Approximate values from a learned model for real and hypothetical materials (not simulated directly).

- Ta3Al2Fe8Ag (F-43m): ML-r²SCAN shear modulus 87 GPa
- amorphous barium hafnium oxide (Ba₀.₆₂Hf₀.₃₈O₁.₃₈): ML-r2SCAN+rVV10 (remark: a learned potential made the glass) formation energy -3.36 eV/atom
- TaSmO₄ (C2/m): ML-r2SCAN+rVV10 (remark: 4f levels left out) estimated band gap 4.26 eV
- Hg₃O₂Cl₂ (P2₁/c): ML-r²SCAN electronic permittivity 5.64
- Cs2KSmCl6 (Fm-3m): ML-r2SCAN+rVV10 hole mass 3.02 m_e
- film of CuAu(101) on β-NaFeO2-type LiGaO₂(010): ML-r2SCAN+rVV10 (remark: this method failed a lab check) work of separation 1.11 J/m²
- VMo5Al2 (P-4m2): ML-r²SCAN plasma frequency 3.50 eV
- Ra2BiF8 (Imm2): ML-r²SCAN shear modulus 22.3 GPa